Estimates from a network trained on simulations for possibly hypothetical materials (not simulated directly):

Compound	Space group	Functional	Estimated energy gap [eV]
K2Ag2PaSe4	C2/m	ML-hybrid DFT (HSE06)	1.93
TlNpVO6	C2	ML-hybrid DFT (HSE06)	2.91
Cu2BaWO6	P-1	ML-hybrid DFT (HSE06)	3.48
H18C15Br2ClO3F	C2/m	ML-hybrid DFT (HSE06)	4.50
BaBON	P2_1/c	ML-hybrid DFT (HSE06)	4.33
Na4P2S6	C2/m	ML-QSGW	5.59
MoBr2Cl	Pmmn	ML-hybrid DFT (HSE06)	3.17
SbBrF2	Cmc2_1	ML-hybrid DFT (HSE06)	4.72